a-Al2O3-Bi2O3 (29 mol% Bi2O3, balance Al2O3) was studied in ML-r²SCAN+rVV10 (remark: a learned potential made the glass), where its formation energy relative to the pure elements equals -2.67 eV atom⁻¹.
Within ML-r2SCAN, KRb4TlF6 (space group No. 12) is found to have a shear modulus of 12.9 GPa.
Within ML-r2SCAN, the (102) surface of CaBe3Te4 (space group I-42m) is found to have a VBM depth below vacuum of 5.34 eV.
an In0.5625Al0.4375As0.9375P0.0625/Hg0.375Mg0.625Se heterostructure grown on GaSb(001) was studied in ML-HSE06 with spin–orbit coupling (remark: this method failed a lab check), where its valence band offset ΔE_v (positive if lower in Hg0.375Mg0.625Se) equals 0.80 eV.
Within ML-r²SCAN on a learned potential's paths, Y diffusion via vacancies in Y7Si3C (space group No. 194) (path: the easiest) is found to have an activation barrier for hopping of 0.93 eV.
Al3AuC3(11-20) (space group No. 185) was studied in ML-r2SCAN, where its surface formation energy equals 1.46 J/m2.
a-Sc2O3-La2O3-P2O5 (molar ratio 61:33:6) was studied in ML-r²SCAN with HSE06's shift (remark: a learned potential made the glass; this method failed a lab check), where its estimated Tauc gap equals 5.35 eV.
Within ML-HSEsol, K2SnTe4 (space group No. 14) is found to have a ΔE_f of -0.67 eV atom⁻¹.